Properties predicted by machine learning for real and hypothetical materials (not first-principles results):

triclinic C10H22Cl2CuV2O8S2 (P-1) by ML-r2SCAN+rVV10 → mean electron effective mass 26.1 electron masses
orthorhombic CaCo2Si3 (Cmcm) by ML-DFT (r2SCAN) → formation energy -0.48 eV per atom
Ni5Sn3 (C2/c), (010) surface by an ML model of the study of adsorption in HSE06 (starting from r2SCAN's structures) → adsorption energy of N by HSE06 0.48 eV
monoclinic Al27Si9P32C4 (P2/m) by ML-DFT (r2SCAN) → bulk modulus 97 GPa
triclinic Pb2Mn3O8 (P-1) by ML-r2SCAN+rVV10 → shear modulus 36.0 GPa
orthorhombic AgGe2P3 (Imm2) by ML-DFT (r2SCAN) → bulk modulus 79 GPa
Be3Rh on amorphous HfO2 by ML-DFT (r2SCAN) (remark: a learned potential made the glass) → unrelaxed work of separation 3.48 J/m²
tetragonal Ca2NiPt4Hf3 (P-4m2) by ML-DFT (r2SCAN) → plasma frequency 3.01 eV
AlAs/In0.125Ga0.875As heterostructure (substrate: In0.625Al0.375As(001)) by ML-HSE06+SOC (remark: this method failed a lab check) → electron barrier from the first layer into the second -0.51 eV
melt-quenched amorphous Si0.64Te0.36O0.76N0.83 by ML-r2SCAN+rVV10 (remark: a learned potential made the glass) → formation energy -1.42 eV/atom
single-layer MoSi2N4 in contact with HfN (100) by ML-r2SCAN+rVV10 → unrelaxed work of separation 0.83 J/m²
monoclinic GdSb3O9 (C2/m) by ML-hybrid DFT (HSE06) → estimated band gap 3.51 eV
Y2CoMnO6 (P21/c), (111) surface, from the bulk band edges by ML-r2SCAN+U → ionization potential 6.20 eV
orthorhombic Sr3PtTe4 (Pmn2_1) by ML-DFT (r2SCAN) → bulk modulus 33.0 GPa
orthorhombic Y2PdRh3 (Pmm2) by ML-DFT (r2SCAN) → shear modulus 40.2 GPa
Tl2V8S21 (P4/m) by ML-hybrid DFT (HSE06) → estimated band gap 0.63 eV
orthorhombic Fe2Ti7 (Fmmm), (0 1 1)-oriented surface by ML-DFT (r2SCAN) → surface energy 2.07 J/m²
melt-quenched amorphous Ge52Se48 by ML-DFT (r2SCAN) (remark: a learned potential made the glass) → static dielectric constant 21.1
hexagonal RhAl12 (P6_3/m), (0001)-oriented surface by ML-RPBE → adsorption energy of N by RPBE -1.15 eV
HfO2/crystalline ZnWC2 interface, interfacial oxygen 7 nm⁻² by ML-DFT (r2SCAN) (remark: a learned potential made the glass; this method failed a lab check) → effective work function 4.35 eV
single-layer PdSe2 in contact with Re (0001) by ML-r2SCAN+rVV10 → unrelaxed work of separation 4.02 J/m²
Al0.4375Ga0.5625As/AlP on Si(001) by ML-HSE06+SOC (remark: this method failed a lab check) → electron barrier from the first layer into the second -0.50 eV
orthorhombic LuPtAl (Pnma), (1 1 0)-oriented surface by ML-r2SCAN+rVV10 → work function 3.87 eV
platinum, dilute Ti impurity by ML-DFT (r2SCAN) → heat of solution from its element -4.15 eV